Task: estimate the ML-hybrid DFT (HSE06) result for C6H6BrCdNO3 [P-1, no. 2].
Answer: predicted energy band gap 4.38 eV

Task: estimate the ML-hybrid DFT (HSE06) result for BeV3 [Pm-3n, no. 223].
Answer: predicted energy band gap 0.00 eV

Q: What does ML-hybrid DFT (HSE06) give for Zn2YKTe4 [P-3m1, no. 164]?
A: The predicted energy band gap is 1.67 eV.

Q: What does ML-hybrid DFT (HSE06) give for Au3BeWTh [Pbam, no. 55]?
A: The predicted energy band gap is 0.00 eV.

Task: estimate the ML-hybrid DFT (HSE06) result for Ba2LaInSi2O9 [Cmcm].
Answer: predicted energy band gap 5.26 eV

Task: estimate the ML-hybrid DFT (HSE06) result for Li10B14O25Cl2 [F23, no. 196].
Answer: predicted energy band gap 8.28 eV

Task: estimate the ML-hybrid DFT (HSE06) result for Pt2CuO3 [P2/m, no. 10].
Answer: predicted energy band gap 1.08 eV

Task: estimate the ML-hybrid DFT (HSE06) result for Co4La2As3S [P-4m2, no. 115].
Answer: predicted energy band gap 0.00 eV

Q: What does ML-hybrid DFT (HSE06) give for LiSbOSe [Pca21, no. 29]?
A: The predicted energy band gap is 1.59 eV.

Q: What does ML-HSE06 with spin-orbit coupling give for KAs [P3m1, no. 156]?
A: The predicted energy band gap is 1.12 eV.

Q: What does ML-hybrid DFT (HSE06) give for C20H32Br6 [C2]?
A: The predicted energy band gap is 4.76 eV.

Task: estimate the ML-hybrid DFT (HSE06) result for NdLaF6 [Pmc21, no. 26] (remark: 4f levels left out).
Answer: predicted energy band gap 9.59 eV

Q: What does ML-hybrid DFT (HSE06) give for C12H11N3 [P21, no. 4]?
A: The predicted energy band gap is 3.60 eV.

Task: estimate the ML-hybrid DFT (HSE06) result for Sr2PF [R3m].
Answer: predicted energy band gap 2.05 eV

Task: estimate the ML-hybrid DFT (HSE06) result for AlNaFr2P2 [Ibam, no. 72].
Answer: predicted energy band gap 1.92 eV

Task: estimate the ML-HSE06 with spin-orbit coupling result for GaGdTeCl4 [I-4, no. 82].
Answer: predicted energy band gap 3.13 eV

Task: estimate the ML-hybrid DFT (HSE06) result for CdH2SeBr2 [Cmc21, no. 36].
Answer: predicted energy band gap 3.90 eV

Q: What does ML-HSEsol give for ordered Mg0.2Cd0.8Te [I-4m2, no. 119]?
A: The predicted energy band gap is 1.81 eV.

Task: estimate the ML-hybrid DFT (HSE06) result for V4MnK2O12 [P21/c, no. 14].
Answer: predicted energy band gap 2.77 eV

Q: What does ML-DD-r2SCANH give for Sn2Tb2SeO7 [P-1, no. 2] (remark: 4f levels left out)?
A: The predicted energy band gap is 3.34 eV.

Task: estimate the ML-GW (G0W0 from r2SCAN) result for Sn2K2S5 [C2/c, no. 15].
Answer: predicted energy band gap 3.06 eV

Task: estimate the ML-HSE06+D3 result for YO(OH) [Pnma].
Answer: predicted energy band gap 6.29 eV

Task: estimate the ML-hybrid DFT (HSE06) result for Rb3MnCoI7 [P4/mnc].
Answer: predicted energy band gap 2.43 eV

Task: estimate the ML-hybrid DFT (HSE06) result for Ba2Au4ZnSi3 [P-4m2].
Answer: predicted energy band gap 0.00 eV

Q: What does ML-hybrid DFT (HSE06) give for YScRh2Te2 [I-42d]?
A: The predicted energy band gap is 0.95 eV.

Q: What does ML-hybrid DFT (HSE06) give for MnEu2BaO5 [Immm, no. 71]?
A: The predicted energy band gap is 0.10 eV.

Q: What does ML-hybrid DFT (HSE06) give for AlNdSrO4 [P212121, no. 19] (remark: 4f levels left out)?
A: The predicted energy band gap is 6.02 eV.

Task: estimate the ML-hybrid DFT (HSE06) result for LiSbZn4Al2O8 [Pm, no. 6].
Answer: predicted energy band gap 1.34 eV

Task: estimate the ML-hybrid DFT (HSE06) result for EuGeF6 [Fm-3m].
Answer: predicted energy band gap 2.00 eV

Q: What does ML-HSE06+D3 give for W4Sb3As3Se8 [P3, no. 143]?
A: The predicted energy band gap is 1.01 eV.

Q: What does ML-hybrid DFT (HSE06) give for C12H12CdBr2Ge2 [C2/c, no. 15]?
A: The predicted energy band gap is 4.03 eV.

Q: What does ML-hybrid DFT (HSE06) give for Bi2FeScO6 [Pc]?
A: The predicted energy band gap is 3.50 eV.